Machine-learning estimates, not calculations

## rutile TiO2 (P42/mnm), Ga interstitial migration, 1+ charge state
ML-predicted HSE06 results
migration barrier: 0.81 eV

## zinc-blende GaSb (F-43m), Ti interstitial migration, 2+ charge state
surrogate r²SCAN results
migration barrier: 1.22 eV

## zinc-blende ZnS (F-43m), W interstitial migration, 1+ charge state
surrogate r²SCAN results
migration barrier: 1.02 eV

## 3C-SiC (F-43m), vacancy-mediated Hf diffusion on the Si sublattice, 4+ charge state
estimated r²SCAN results
migration barrier: 4.96 eV

## Ta (Im-3m), La migration by the vacancy mechanism, bcc, on Ta's site, paired with a vacancy of Ta
estimated r²SCAN results
migration barrier: 1.25 eV

## wurtzite GaN (P63mc), As interstitial migration, 1+ charge state
surrogate r²SCAN results
migration barrier: 1.01 eV

## AlN (P63mc), Fe migration by the interstitial mechanism, wurtzite, charge +3
estimated r²SCAN results
migration barrier: 2.1 eV

## AlAs (F-43m), Ge migration by the interstitial mechanism, zinc-blende, charge 0
ML-predicted HSE06 results
migration barrier: 0.97 eV

## bulk 2H-MoS2 (P63/mmc), Si interstitial migration, 2- charge state
ML-r²SCAN results
migration barrier: 1.14 eV

## InP (F-43m), C migration by the interstitial mechanism, zinc-blende, charge -2
estimated HSE06 results
migration barrier: 1.37 eV

## ZnTe (F-43m), Al migration by the interstitial mechanism, zinc-blende, charge -1
ML-r²SCAN results
migration barrier: 0.99 eV

## rhombohedral LaAlO3 (R-3c), Br interstitial migration, 1- charge state
ML-predicted HSE06 results
migration barrier: 1.17 eV

## zinc-blende BAs (F-43m), Hf interstitial migration, 2+ charge state
surrogate r²SCAN results
migration barrier: 2.53 eV

## GaAs (F-43m), Fe migration by the vacancy mechanism, zinc-blende, on Ga's site, paired with a vacancy of Ga, charge -2
surrogate r²SCAN results
migration barrier: 1.99 eV

## β-Si3N4 (P63/m), vacancy-mediated Br diffusion on the N sublattice, 1+ charge state
estimated HSE06 results
migration barrier: 5.18 eV

## GaP (F-43m), N migration by the interstitial mechanism, zinc-blende, charge -1
ML-r²SCAN results
migration barrier: 1.49 eV

## α-quartz GeO2 (P3121), S interstitial migration, 2- charge state
ML-r²SCAN results
migration barrier: 0.46 eV

## diamond-cubic Ge (Fd-3m), vacancy-mediated Y diffusion on the Ge sublattice, 3+ charge state
estimated HSE06 results
migration barrier: 1.85 eV

## fcc Rh (Fm-3m), vacancy-mediated In diffusion on the Rh sublattice
surrogate r²SCAN results
migration barrier: 2.07 eV

## SiO2 (P3221), N migration by the interstitial mechanism, α-quartz, charge 0
estimated r²SCAN results
migration barrier: 1.35 eV

## WSe2 (P63/mmc), B migration by the interstitial mechanism, bulk 2H, charge -1
estimated r²SCAN results
migration barrier: 1.24 eV

## Pt (Fm-3m), B migration by the vacancy mechanism, fcc, on Pt's site, paired with a vacancy of Pt
estimated r²SCAN results
migration barrier: 0.75 eV

## bixbyite Sc2O3 (Ia-3), Ge interstitial migration, 2- charge state
ML-predicted r²SCAN results
migration barrier: 1.45 eV

## tetragonal SrTiO3 (I4/mcm), Ni interstitial migration, 2+ charge state
ML-predicted r²SCAN results
migration barrier: 1.99 eV